Machine-learning estimates, not calculations

1. o-HfO2 (Pca21), C in an interstitial position adjacent to Sn on the Hf site: ML-estimated HSE (remark: shallow levels aren't counted) trap depth Ec − Et (2-/0) 2.36 eV